Estimates for ideal, clean interfaces

- Pm-3m SrTl(100) on Fd-3m YIr2(100): surrogate r²SCAN+rVV10 interfacial work of separation 2.42 J/m^2
- tetragonal YSi2 (001) on hexagonal TaS2 (0001): surrogate r²SCAN+rVV10 interfacial work of separation 0.75 J/m^2
- Ce (111) on W2B (101): surrogate r²SCAN+rVV10 (remark: this method has passed no lab check, and failed one on pairs that react) interfacial work of separation 4 J/m^2
- cubic Ir (100) on cubic Cs (100): surrogate r²SCAN+rVV10 interfacial work of separation 1.71 J/m^2
- monoclinic MoTe2 (001) on orthorhombic InOF (101): surrogate r²SCAN+rVV10 (remark: this method failed a lab check: work of separation) interfacial work of separation 0.33 J/m^2
- Cu (001) on bixbyite-structured In2O3 (110): surrogate r²SCAN+rVV10 (remark: this method failed a lab check: a work of adhesion's change between two substrates) interfacial work of separation 1.72 J/m^2
- cubic Pt (111) on tetragonal SrNb4O6 (001): surrogate r²SCAN+rVV10 interfacial work of separation 2.2 J/m^2
- P-62m TaN(10-11) on Im-3m Li(110): surrogate r²SCAN+rVV10 interfacial work of separation 2.18 J/m^2
- P63mc MoN(11-20) on P-6m2 WN(0001): surrogate r²SCAN+rVV10 interfacial work of separation 5.41 J/m^2
- trigonal GaAsO4 (01-12) on orthorhombic ScAlO3 (100): surrogate r²SCAN+rVV10 interfacial work of separation 1.83 J/m^2
- tetragonal CoPt (001) on cubic ScSe (100): surrogate r²SCAN+rVV10 interfacial work of separation 2.64 J/m^2
- CuZn (110) on MgCO3 (10−14): surrogate r²SCAN+rVV10 (remark: this method failed a lab check: a work of adhesion's change between two substrates) interfacial work of separation 0.46 J/m^2
- cubic Fe4N (110) on cubic Li (110): surrogate r²SCAN+rVV10 interfacial work of separation 2.04 J/m^2
- tetragonal In (001) on cubic LuS (100): surrogate r²SCAN+rVV10 interfacial work of separation 1.11 J/m^2
- rhombohedral TlBiTe2 (01-12) on monoclinic MgMoO4 (110): surrogate r²SCAN+rVV10 interfacial work of separation 0.22 J/m^2
- W (110) on TiB (210): surrogate r²SCAN+rVV10 (remark: this method has passed no lab check, and failed one on pairs that react) interfacial work of separation 5.01 J/m^2
- orthorhombic Ag2SiO3 (001) on cubic RbBr (100): surrogate r²SCAN+rVV10 interfacial work of separation 0.59 J/m^2
- hexagonal Ti2GaC (0001) on hexagonal AlN (0001)B: surrogate r²SCAN+rVV10 (remark: this method failed a lab check: work of separation) interfacial work of separation 4.83 J/m^2
- Immm RbO(011) on R-3m YOF(0001): surrogate r²SCAN+rVV10 interfacial work of separation 0.24 J/m^2
- cubic NiMnSb (100) on cubic NbO (100): surrogate r²SCAN+rVV10 interfacial work of separation 4.01 J/m^2
- cubic Nb3Sn (110) on monoclinic Ta6S (10-1): surrogate r²SCAN+rVV10 interfacial work of separation 4.57 J/m^2
- cubic Cs (100) on rhombohedral Ca2AsI (10-14): surrogate r²SCAN+rVV10 (remark: this method failed a lab check: work of separation) interfacial work of separation 0.27 J/m^2
- cubic KI (110) on rhombohedral Ba3V2O8 (0001): surrogate r²SCAN+rVV10 interfacial work of separation 0.39 J/m^2
- cubic Rh (100) on cubic LaN (100): surrogate r²SCAN+rVV10 (remark: this method failed a lab check: work of separation) interfacial work of separation 2.79 J/m^2